compound; method; remark; total dielectric constant (electronic + ionic)
a-SiZrCaSrOxNy (Si:Zr:Ca:Sr = 45:32:17:6, O:N = 81:19); ML-r²SCAN; a learned potential made the glass; 12
a-As42P3Se55; ML-r²SCAN; a learned potential made the glass; 11
a-Si0.7B0.24Ca0.06O1.82; ML-r²SCAN; a learned potential made the glass; 4.3
a-Nb0.68In0.22Ge0.1O2.23; ML-r²SCAN; a learned potential made the glass; 19
a-Al0.73Bi0.27O1.5; ML-r²SCAN; a learned potential made the glass; 13
a-Al25.7La11.5Si2.4O60.5; ML-r²SCAN; a learned potential made the glass; 13
amorphous Hf89P11 oxide; ML-r²SCAN; a learned potential made the glass; 17
a-Zr0.79Al0.21O1.895; ML-r²SCAN; a learned potential made the glass; 21